monolayer PtTe2 on Pb(110) was studied in ML-r2SCAN+rVV10, where its unrelaxed work of separation W_sep equals 0.55 J/m^2. the Fe(110)–1L ZrSe2 interface was studied in ML-r2SCAN+rVV10, where its unrelaxed work of separation W_sep equals 1.62 J/m^2. the 1T-TaSe2–1L ZrSe2 interface was studied in ML-r2SCAN+rVV10, where its unrelaxed work of separation W_sep equals 0.27 J/m^2. Within ML-r2SCAN+rVV10, monolayer MoSi2N4 on Ru(11-20) is found to have an unrelaxed work of separation W_sep of 0.86 J/m^2.